An isolated Pd solute atom in hexagonal Hf (hafnium metal) in P6_3/mmc was studied in ML-DFT-r2SCAN, where its heat of solution with respect to the pure elemental solute equals -0.31 eV.
amorphous Mg0.41Si0.35Y0.24O0.96N0.34 was studied in ML-DFT-r2SCAN (remark: a learned potential made the glass), where its estimated band gap including tail states equals 3.26 eV.